Surrogate-model predictions

formula, space group, system, method, remark, result
zinc-blende InP, F-43m, complex of an Al atom occupying an In site and a Cl atom at an interstitial site, estimated HSE06, shallow levels aren't counted, E(+1/-1) − E_VBM 0.89 eV
monoclinic ZrO2, -, nearest-neighbor pair of Sc replacing a Zr atom and substitutional P on the Zr sublattice, ML-HSE06, shallow levels aren't counted, ε(-2/-4) above the valence band maximum 5.07 eV
HfZrO4, Pc, "nearest-neighbour pair of Fe at a site normally held by Zr and Br substituting for O, an ordered alloy", ML-predicted HSE06, -, binding energy (positive if they attract) (Br_O(+1) + Fe_Zr(-2) → Br_O–Fe_Zr(-1)) 1.18 eV
SiC, P63mc, "N migration by the vacancy mechanism, 4H, on C's site, paired with a vacancy of C, charge +3", surrogate HSE06, -, migration energy 4.39 eV
anatase TiO2, -, "Ga atom occupying an O site next to an extra, interstitial Li atom", ML-estimated HSE06, -, fixed-charge binding energy for Ga_O(+5) + Li_i(+1) → Ga_O–Li_i(+6) -0.18 eV
silicon, -, Au on Si's site next to Sr on Si's site, estimated HSE06, -, binding energy (positive if they attract) (between neutral defects) 2.11 eV
cubic BN, -, Ba on B's site next to W on B's site, ML-estimated HSE06, -, binding energy of the +1 complex 1.9 eV
Al, Fm-3m, "Be migration by the vacancy mechanism, fcc, on Al's site, paired with a vacancy of Al", ML-predicted r2SCAN, -, migration enthalpy 0.93 eV
orthorhombic YF3, -, mobile interstitial Cd carrying total charge +2, ML-predicted HSE06, -, long-range migration barrier 1.46 eV
cubic Sc2O3, -, C on O's site next to Sb on Sc's site, estimated HSE06, -, binding energy (positive if they attract) (C_O(+6) + Sb_Sc(+2) → C_O–Sb_Sc(+8)) -2.89 eV
rhombohedral LaAlO3, R-3c, Ta on La's site next to W on La's site, ML-HSE06, -, binding energy at E_F = the valence band's top -0.2 eV
ZnSe, -, "S on interstitial sites [+1], zinc-blende", ML-estimated r2SCAN, -, activation energy for migration 0.82 eV
β-Ga2O3, C2/m, Sr on Ga's site next to interstitial Co, surrogate HSE06, shallow levels aren't counted, thermodynamic +2/+1 level above the valence band 0.39 eV
wurtzite AlN, P63mc, K on Al's site next to a vacancy of N, surrogate HSE06, -, binding energy (positive if they attract) (K_Al(0) + v_N(+3) → K_Al–v_N(+3)) 3.38 eV
ceria (CeO2), -, empty O lattice site in the first coordination shell of Sr at a site normally held by Ce, ML-estimated HSE06, -, binding energy (positive if they attract) (Sr_Ce(0) + v_O(+2) → Sr_Ce–v_O(+2)) 0.59 eV
bulk 2H-MoS2, -, one Zr atom in place of a host Mo atom next to C on the Mo sublattice, ML-estimated HSE06, shallow levels aren't counted, transition level above valence band (-2/-3) 1.2 eV
ZnS, F-43m, "Br(i) in the -1 charge state, zinc-blende", surrogate HSE06, -, migration energy 0.72 eV
fluorite CaF2, -, Na_Ca substitutional defect adjacent to the Ga-on-Ca substitution, ML-predicted HSE06, shallow levels aren't counted, depth of the +1/0 level below the CBM 8.49 eV
monoclinic HfO2, P21/c, B substituting for Hf directly beside the V_O defect, surrogate HSE06, shallow levels aren't counted, thermodynamic -2/-3 level above the valence band 5.31 eV
rhombohedral YOF, -, +2 state of mobile interstitial Ta, ML-predicted HSE06, -, activation energy for migration 1.8 eV
cubic ZnTe, -, Li-on-Zn substitution paired with the Al_Zn substitutional defect at nearest-neighbour distance, ML-predicted HSE06, -, binding energy (positive if they attract) (Fermi level at the conduction band's bottom) 0.37 eV
GaP, F-43m, "+1 state of diffusing Co interstitials, zinc-blende", ML-estimated r2SCAN, -, long-range migration barrier 0.69 eV
rutile GeO2, -, 1NN complex of an extra H atom between lattice sites with B on the Ge sublattice, ML-HSE06, -, defect-pair binding energy for B_Ge(0) + H_i(+1) → B_Ge–H_i(+1) 0.7 eV
zinc-blende AlAs, -, C_Al-Sb_Al complex, surrogate HSE06, shallow levels aren't counted, transition level above valence band (+3/+2) 0.58 eV